Properties predicted by machine learning for possibly hypothetical materials (not calculations)

[ML-r2SCAN meta-GGA] Pr3Pd2Ga9 in Immm: lowest bare plasma energy over all polarisations = 2.5 eV